compound & symmetry & method & elastic stiffness constant C12 [GPa] \\
\hline
SrAg2BiSb & P4/nmm & ML-r²SCAN+rVV10 & 48 \\
monoclinic Ga₆Co₄Ni₅B₅ & C2/m, no. 12 & ML-r²SCAN & 138 \\
orthorhombic Sc₅TiAl₆ & Immm, no. 71 & ML-r²SCAN & 76 \\
orthorhombic ZrSnTe₄ & Cmc2₁, no. 36 & ML-r²SCAN+rVV10 and r²SCAN & 10 \\
orthorhombic BaGd₂ZnO₅ & Pnma, no. 62 & ML-r²SCAN & 86 \\
Rb2Y10BeZnSe18 & C2/m & ML-r²SCAN+rVV10 & 21 \\
monoclinic K₅InMo₄O₁₆ & C2/c, no. 15 & ML-r²SCAN & 22 \\
orthorhombic La₂AgAl₅ & Amm2, no. 38 & ML-r²SCAN & 44 \\
cubic CaTlInSiAg & F4̄3m, no. 216 & ML-r²SCAN & 44 \\
tetragonal Ti₉V₁₂Ga₃Mo₆W₂ & P4/mmm, no. 123 & ML-r²SCAN & 114 \\
Ba8AlRh3O16 & I-42m & ML-r²SCAN & 72 \\
tetragonal Ti₃Ga₄Sn₂Pt₃Rh₆ & P4/mmm, no. 123 & ML-r²SCAN & 135 \\
Ac2Ge9H11I4Cl3 & P-1 & ML-r²SCAN+rVV10 & 11 \\
hexagonal MnCo₆P₄ & P6̄m2, no. 187 & ML-r²SCAN & 151 \\
tetragonal Sc₅PtAu₄ & P4/mmm, no. 123 & ML-r²SCAN & 100 \\
tetragonal Ca₃HfNb₅O₁₀ & P4/mmm, no. 123 & ML-r²SCAN & 103 \\